Machine-learning estimates, not calculations

With surrogate HSE06, we obtain for the +2 state of Cd(i) in AlN (wurtzite) a rate-limiting migration barrier of 1.18 eV.
Calculations on a vacant N site next to a N vacancy in wurtzite GaN with surrogate HSE06 (remark: shallow levels aren't counted) yield a thermodynamic +4/+2 level above the valence band of 0.1 eV.
With surrogate HSE06, we obtain for a nearest-neighbor pair of a Cl_C substitution and Cl on the C site in 4H-SiC a stabilization energy of the pair in Cl_C(0) + Cl_C(0) → Cl_C–Cl_C(0) of 1.17 eV.
Calculations on Al on Hf's site next to a vacancy of Hf in monoclinic HfO2 (P21/c) with ML-estimated HSE06 (remark: shallow levels aren't counted) yield a transition level above valence band (0/-1) of 1.23 eV.
With ML-predicted HSE06, we obtain for the La_Hf-O_i complex in HfZrO4 (Pc) (an ordered alloy) (remark: shallow levels aren't counted) a depth of the +2/+1 level below the CBM of 4.93 eV.
With ML-estimated HSE06, we obtain for interstitial Be in the first coordination shell of the Te_Si substitutional defect in diamond cubic Si (remark: shallow levels aren't counted) a transition level above valence band (+1/0) of 0.97 eV.
With estimated HSE06, we obtain for S substituting for O next to a Zn atom occupying a Si site in α-quartz SiO2 (P3221) a E_B (neutral) of 4.07 eV.
Calculations on substitutional I on the O sublattice diffusing with a O vacancy [+3] in Ga2O3 (β-phase) with estimated r2SCAN yield a migration barrier of 2.47 eV.
With estimated HSE06, we obtain for N occupying one O site with Be substituting for Hf as its nearest neighbour in HfSiO4 (I41/amd) (remark: shallow levels aren't counted) a -1/-2 level relative to the VBM of 2.89 eV.
With ML-predicted HSE06, we obtain for a nearest-neighbor pair of a Cu atom at an interstitial site and Sr replacing a Zr atom in m-ZrO2 a complex binding energy, Sr_Zr(0) + Cu_i(+2) → Sr_Zr–Cu_i(+2) of 0.25 eV.
With ML-predicted HSE06, we obtain for a nearest-neighbor pair of a Li interstitial and S in place of one O atom in crystalline InGaZnO4, with Ga and Zn ordered in rows a binding energy evaluated at mid-gap of 0.12 eV.
With estimated HSE06, we obtain for a Ni_i interstitial beside a Co atom at an interstitial site in α-Al2O3 a binding energy of the -2 complex of 0.75 eV.